1. Ba₈U₆Ta₆Ti₄N₃ [P3̄m1], (011̄3) surface: ML-r2SCAN surface energy σ 0.56 J/m²
2. Mg₂TiNbO₅N [P1̄], (011) surface: ML-r²SCAN+rVV10 surface energy σ 1.39 J/m²
3. Au₆InAl₂ [C2/c], (010) surface: ML-r2SCAN surface energy σ 0.82 J/m²
4. La₃Au₂Ge₃ [Cmcm], (130) surface: ML-r2SCAN surface energy σ 0.90 J/m²